Machine-learning estimates for possibly hypothetical materials (not simulated directly).

With ML-r²SCAN, we obtain for La₂GaCu₆IrRh (space group P4mm) a resistivity times mean free path of 19.0 ×10⁻¹⁶ Ω m².

Calculations on tin vanadium oxide (SnVO₂) (space group Pnnm) with ML-r2SCAN+U yield a hydrostatic bulk modulus of 126 GPa.